Rough figures, taken from calculations and perturbed at random

approximate HSE06 run on ferroelectric orthorhombic HfO2, Mg_Hf substitutional defect and one F atom in place of a host O atom side by side (remark: the host may rearrange around F_O–Mg_Hf(+1)) finished: energy of the +1/-1 transition above the valence band top = 0.69 eV
approximate HSE06 run on α-quartz SiO2, nearest-neighbor pair of an extra, interstitial lithium atom and nitrogen at an oxygen site finished: +1/0 thermodynamic level (from VBM) = 2.88 eV